These calculated values have been blurred a little, so none is exact

1. Al2O3 (C2/m), Cl migration by the interstitial mechanism, θ-phase, charge +1: approximate r²SCAN migration barrier E$_{m}$ in the [0 1 0] direction 0.02 eV